The numbers that follow are not calculations or measurements: all are machine-learned estimates of what the specified method would give. Some random noise has been added.

Result for interstitial Pd in the interfacial region of Ni2Si/Ge(110) (remark: an idealized interface), surrogate r2SCAN level, bulk-to-interface transfer energy (dopant energy at the best interface site minus that in the semiconductor): -1.8 eV.
Question: For the C-on-Si substitution at the TiAl2 (relaxed from COD 1528043)/Si(001) interface (remark: an idealized interface), what is the dopant segregation energy in surrogate r2SCAN? Answer: -0.6 eV.
What does surrogate r2SCAN give for the impurity-modified work of separation of the TiN(001)/SiC(110) (zinc blende structure) junction incorporating 6.5e14 atoms/cm² of Al (remark: not checked against measurements)? 0.9 J/m².
For the 1NN complex of an added Sc atom on top of the layer with a single Sb atom replacing Se in monolayer WSe2, we find the surrogate HSE06 neutral complex binding energy to be 1.90 eV.
Using surrogate HSE06, we find that the incremental binding energy (separate cluster and interstitial minus the combined complex, all neutral) for the defect in germanium made by adding the Mn interstitial to a vacancy whose nearest neighbours include one Al is about 2.9 eV.
Applied to an interstitial Cl atom with the Ga-on-Ge substitution as its nearest neighbour in Ge, surrogate HSE06 gives the binding energy (energy released when two neutral defects form a neutral pair) as 0.68 eV.
The surrogate r2SCAN value of the relaxed separation work (lower of the values for leaving the impurity on the film or on the substrate) for the Mo(110)-on-NbB(010) (CrB structure) interface carrying 12.0 atoms/nm² of Cl (remark: not checked against measurements) is 1.3 J/m².
Within the surrogate r2SCAN approximation, the segregation energy (dopant energy at the best interface site minus that inside the semiconductor) for the Cu_i defect sitting between the Ca (fcc) film and the Si(001) surface (remark: an idealized interface) takes the value -1.9 eV.
The predicted interstitial binding energy (relative to the existing neutral cluster and a distant neutral interstitial, positive if bound) for the Al3V complex in Si (Fd-3m) after capturing an extra Cr atom between lattice sites, using surrogate HSE06, is about 1.9 eV.
Surrogate r2SCAN predicts the interfacial work of separation for the Nb(110)/CuAl2-type Ta2B(101) interface with F at a coverage of 0.33 ML (remark: not checked against measurements) to be 2.4 J/m².
Surrogate HSE06 | a single C interstitial with interstitial Ru as its nearest neighbour in Ge (Fd-3m) | binding energy (cost of moving the two defects far apart, all species neutral) | 1.7 eV
The short answer is that the surrogate HSE06 binding energy (separated minus paired, all defects neutral) for a single Sn atom replacing Ge and one Ca atom in place of a host Ge atom on neighbouring sites in SiGe is 0.53 eV.
Our surrogate HSE06 estimate of the defect binding energy (pair and separate parts all uncharged, positive means bound) for a single Te atom replacing O with the Ni_i defect as its nearest neighbour in tetragonal SrTiO3 is 0.08 eV.
Checked the surrogate r2SCAN segregation energy (minimum dopant energy over interface sites minus its energy within the semiconductor) for the Sb-on-Si substitution at the junction of Pt3Si and SiGe(110) (remark: an idealized interface) and got -0.9 eV.
Method: surrogate r2SCAN; property: segregation energy (dopant energy at the best interface site minus that inside the semiconductor); structure: an extra Co atom between lattice sites at the Be/Ge(110) interface (remark: an idealized interface); value: -3.3 eV.
The value we adopt for the surrogate HSE06 pair dissociation energy (energy needed to split the neutral pair into isolated neutral defects) of the 1NN complex of the W_i defect with the Fe_In substitutional defect in In0.5Ga0.5As, with In and Ga in alternate (001) planes (the real alloy is mostly random) is 2.1 eV.
